Rough figures, taken from calculations and perturbed at random

| Crystal | Space group | Case | Functional | Remark | Result |
|---|---|---|---|---|---|
| germanium | - | C on Ge's site next to interstitial H | approximate HSE06 | at or just beyond a band edge in HSE06 | transition level above valence band (+1/0) 0.06 eV |
| α-quartz SiO2 | - | substitutional Mg on the Si sublattice next to a Cu interstitial | approximate HSE06 | Mg_Si–Cu_i(0) can rearrange into a lower defect; Mg_Si–Cu_i can rearrange into a lower defect | ε(0/-1) − E_V 3.98 eV |
| monoclinic HfO2 | - | one S atom in place of a host O atom immediately neighbouring an interstitial F atom | approximate HSE06 | S_O–F_i can rearrange into a lower defect | transition level above valence band (+2/+1) 2.07 eV |
| zinc-blende GaAs | - | Si on As's site next to a vacancy of Ga | approximate HSE06 | Si_As–v_Ga(0) can rearrange into a lower defect; Si_As–v_Ga can rearrange into a lower defect | 0/-2 ionization level above the VBM 0.89 eV |
| h-BN | - | complex of N occupying one B site and the B monovacancy at nearest-neighbour separation | approximate HSE06 | - | location of ε(+1/0) above the valence band edge 1.68 eV |
| quartz-type GeO2 | - | nearest-neighbor pair of a missing germanium atom and phosphorus at a germanium site | approximate HSE06 | P_Ge–v_Ge(-3) may not be converged; P_Ge–v_Ge can rearrange into a lower defect | transition level for -1/-3 relative to the VBM 3.77 eV |
| β-Si3N4 | P63/m | 1NN complex of a single N vacancy with the Mg-on-Si substitution | approximate HSE06 | - | ε(-2/-3) referenced to the valence band edge 4.6 eV |
| Hf0.5Zr0.5O2 in hafnia's polar orthorhombic form, with Hf and Zr in alternate (001) planes | - | Ga on Hf's site | approximate HSE06 | some electrons of Ga_Hf(-3) may be the host's own; the host may rearrange around Ga_Hf(-3) | -1/-3 charge-state transition energy above the VBM 5.72 eV |